Surrogate-model predictions

- Fm-3m HgPo(110) on C2/m Zn2V2O7(110): estimated r²SCAN+rVV10 (remark: this method failed a lab check: work of separation) ideal work of separation 0.39 J m⁻²
- orthorhombic ZrSi(001)/orthorhombic Nb2C(100) stack: estimated r²SCAN+rVV10 ideal work of separation 3.95 J m⁻²
- P4/nmm LiOH(001) on R-3 BiI3(01-12): estimated r²SCAN+rVV10 ideal work of separation 0.19 J m⁻²
- fcc Pb(100)/cubic BaSnO3(110) stack: estimated r²SCAN+rVV10 (remark: this method failed a lab check: work of separation) ideal work of separation 0.85 J m⁻²